Rough figures, taken from calculations and perturbed at random.

Approximate r²SCAN | Ga- or In-site Al at the In0.5Ga0.5As-on-InP(001) interface (0.72×10¹⁴ atoms/cm²) | shift of the band offsets (In0.5Ga0.5As less InP) | about 0.01 eV
[approximate r²SCAN] The shift of the band offsets (GaAs less Ge) for GaAs on Ge(001) with Pb incorporated on Ge sites at the interface (1.55×10¹⁴ atoms/cm²) is about 0.1 eV.
The short answer is that the approximate HSE shift of the band offsets (AlN less GaN) for Al- or Ga-site Fe at the AlN-on-GaN(0001) interface (2.85×10¹⁴ atoms/cm²) is -0.1 eV.
If approximate HSE is used for the Al0.25Ga0.75As/GaAs(001) heterojunction with an interfacial Cl interstitial (1.56×10¹⁴ atoms/cm²), the resulting shift of the band offsets (Al0.25Ga0.75As less GaAs) is about 0.05 eV.
The approximate r²SCAN prediction for the shift of the band offsets (AlAs less GaAs) of interfacial As-site Sb in the AlAs/GaAs(001) heterostructure (0.78×10¹⁴ atoms/cm²) is about 0.0 eV.
The approximate r²SCAN value of the shift of the band offsets (Al0.25Ga0.75N less GaN) for Cl as an interstitial at the interface of Al0.25Ga0.75N on GaN(0001) (2.85×10¹⁴ per cm²) (remark: a nearly equal site gives another shift) is about 1.1 eV.
According to approximate r²SCAN, the shift of the band offsets (InAs less GaSb) for interfacial Sb-site P in the InAs/GaSb(001) heterostructure (1.33×10¹⁴ atoms/cm²) equals about 0.01 eV.
Going by approximate HSE, the shift of the band offsets (GaP less Si) for GaP on Si(001) with Sn incorporated on Si sites at the interface (1.69×10¹⁴ atoms/cm²) should be 0.1 eV.
In the approximate r²SCAN description of Pb substituting for Ge or Si at the interface of Ge grown on Si0.25Ge0.75(001) (1.59×10¹⁴ atoms/cm²) (remark: the alloy is an ordered stand-in), the shift of the band offsets (Ge less Si0.25Ge0.75) is about -0.01 eV.
Question: For interfacial As-site P in the In0.25Ga0.75As/GaAs(001) heterostructure (1.56×10¹⁴ atoms/cm²), what is the shift of the band offsets (In0.25Ga0.75As less GaAs) in approximate r²SCAN? Answer: 0.00 eV.
In approximate r²SCAN, the shift of the band offsets (Al0.25Ga0.75As less GaAs) associated with interfacial As-site N in the Al0.25Ga0.75As/GaAs(001) heterostructure (0.78×10¹⁴ atoms/cm²) is about 0.0 eV.
With exchange and correlation described by approximate HSE, the shift of the band offsets (Al0.5Ga0.5As less GaAs) for Al- or Ga-site Sc at the Al0.5Ga0.5As-on-GaAs(001) interface (1.56×10¹⁴ atoms/cm²) is 0.03 eV.
Our approximate r²SCAN estimate of the shift of the band offsets (GaP less Si) for GaP on Si(001) with C incorporated on Si sites at the interface (1.69×10¹⁴ atoms/cm²) is about 0.04 eV.
